Within ML-r²SCAN+rVV10, amorphous Zr56Al44 oxynitride with 18% N (remark: a learned potential made the glass) is found to have an energy of formation ΔE$_f$ of -3.1 eV per atom. Within ML-r²SCAN+rVV10, a-SiC$_{49}$ (mass density 3.483 g cm⁻³) (remark: a learned potential made the glass) is found to have an energy of formation ΔE$_f$ of 0.6 eV per atom. a-In-Zn-Si-O (cation ratio In:Zn:Si = 63:20:17) was studied in ML-r²SCAN+rVV10 (remark: a learned potential made the glass), where its energy of formation ΔE$_f$ equals -2.0 eV per atom. amorphous Sn51W25Ge18Al6 oxide was studied in ML-r²SCAN+rVV10 (remark: a learned potential made the glass), where its energy of formation ΔE$_f$ equals -1.9 eV per atom. Within ML-r²SCAN+rVV10, amorphous silicon-antimony-tellurium (19 at.% Si, 56 at.% Sb and 25 at.% Te) (remark: a learned potential made the glass) is found to have an energy of formation ΔE$_f$ of 0.1 eV per atom. amorphous indium-boron-selenium (21 at.% In, 35 at.% B and 44 at.% Se) was studied in ML-r²SCAN+rVV10 (remark: a learned potential made the glass), where its energy of formation ΔE$_f$ equals -0.3 eV per atom. a-Si-Hf-B-O (cation ratio Si:Hf:B = 53:30:17) was studied in ML-r²SCAN+rVV10 (remark: a learned potential made the glass), where its energy of formation ΔE$_f$ equals -3.1 eV per atom. amorphous hafnium-hydrogen (83 at.% Hf and 17 at.% H, mass density 2.298 g cm⁻³) was studied in ML-r²SCAN+rVV10 (remark: a learned potential made the glass), where its energy of formation ΔE$_f$ equals 0.0 eV per atom. Within ML-r²SCAN+rVV10, amorphous germanium-selenium-sulfur (24 at.% Ge, 50 at.% Se and 26 at.% S) (remark: a learned potential made the glass) is found to have an energy of formation ΔE$_f$ of -0.1 eV per atom. Within ML-r²SCAN+rVV10, a-Hf$_{21.6}$P$_{13.5}$Al$_{1.5}$O$_{31.7}$N$_{31.7}$ (remark: a learned potential made the glass) is found to have an energy of formation ΔE$_f$ of -2.3 eV per atom. Within ML-r²SCAN+rVV10, a-Zn-In-Ge-Sn-O (cation ratio Zn:In:Ge:Sn = 34:31:30:5) (remark: a learned potential made the glass) is found to have an energy of formation ΔE$_f$ of -1.7 eV per atom. nickel-iron-boron metallic glass (50 at.% Ni, 27 at.% Fe and 23 at.% B) was studied in ML-r2SCAN (remark: a learned potential made the glass), where its energy of formation ΔE$_f$ equals -0.1 eV per atom. Within ML-r2SCAN, nickel-tungsten-boron metallic glass (60 at.% Ni, 26 at.% W and 14 at.% B) (remark: a learned potential made the glass) is found to have an energy of formation ΔE$_f$ of 0.1 eV per atom. amorphous Zr-doped MgO (6 cation % Zr) was studied in ML-r²SCAN+rVV10 (remark: a learned potential made the glass), where its energy of formation ΔE$_f$ equals -2.9 eV per atom. amorphous arsenic-selenium-sulfur (40 at.% As, 46 at.% Se and 14 at.% S) was studied in ML-r²SCAN+rVV10 (remark: a learned potential made the glass), where its energy of formation ΔE$_f$ equals 0.0 eV per atom. amorphous gallium-tellurium-selenium (19 at.% Ga, 36 at.% Te and 45 at.% Se) was studied in ML-r²SCAN+rVV10 (remark: a learned potential made the glass), where its energy of formation ΔE$_f$ equals -0.2 eV per atom. amorphous Ge24Se56Te20 was studied in ML-r²SCAN+rVV10 (remark: a learned potential made the glass), where its energy of formation ΔE$_f$ equals -0.1 eV per atom. Within ML-r²SCAN+rVV10, a-Sn-In-Si-O (cation ratio Sn:In:Si = 38:38:24) (remark: a learned potential made the glass) is found to have an energy of formation ΔE$_f$ of -2.0 eV per atom. Within ML-r²SCAN+rVV10, amorphous niobium-selenium (17 at.% Nb and 83 at.% Se) (remark: a learned potential made the glass) is found to have an energy of formation ΔE$_f$ of -0.3 eV per atom. a-Mg$_{29.1}$Si$_{18.6}$O$_{24.6}$N$_{27.7}$ was studied in ML-r²SCAN+rVV10 (remark: a learned potential made the glass), where its energy of formation ΔE$_f$ equals -2.0 eV per atom. Within ML-r²SCAN+rVV10, amorphous Si44Ge39Sn17 oxide (remark: a learned potential made the glass) is found to have an energy of formation ΔE$_f$ of -2.2 eV per atom. amorphous Zn-doped SiO$_2$ (24 cation % Zn) was studied in ML-r²SCAN+rVV10 (remark: a learned potential made the glass), where its energy of formation ΔE$_f$ equals -2.7 eV per atom. copper-nickel-iridium metallic glass (79 at.% Cu, 11 at.% Ni and 10 at.% Ir) was studied in ML-r2SCAN (remark: a learned potential made the glass), where its energy of formation ΔE$_f$ equals 0.1 eV per atom. a-Sn-Bi-Zr-In-O (cation ratio Sn:Bi:Zr:In = 41:24:18:17) was studied in ML-r²SCAN+rVV10 (remark: a learned potential made the glass), where its energy of formation ΔE$_f$ equals -2.1 eV per atom.